Q: What does ML-r²SCAN give for Cu2Li2Mn3Te8 [No. 81]?
A: The states at Fermi level is 0.389 per eV per atom.

Task: estimate the ML-GGA-PBEsol result for AgInNi6Ti4 [No. 111].
Answer: states at Fermi level 0.81 per eV per atom

Task: estimate the ML-r²SCAN result for CoLa2PdPt3Sb4 [No. 99].
Answer: states at Fermi level 0.343 per eV per atom

Q: What does ML-r²SCAN give for InLa2S6Se4SnTi3 [No. 99]?
A: The states at Fermi level is 0.242 per eV per atom.